Calculated results with some random noise added

monoclinic Ga2O3, complex of In replacing Ga and N replacing O (InGa–NO)
functional: approximate HSE06 hybrid DFT
remark: In_Ga–N_O(+4) can rearrange into a lower defect; In_Ga–N_O(+4) has rearranged away from the named sites; In_Ga–N_O(+4) may not be converged; the host may rearrange around In_Ga–N_O(+4)
association energy (energy cost of separating the pair) for In(Ga)⁰ + N(O)⁴⁺ → (In(Ga)-N(O))⁴⁺: -1.62 eV